Estimates, from a fitted model

At ambient conditions the ML-estimated elastic constant C33 of Fe2TbSi2 is 262 GPa.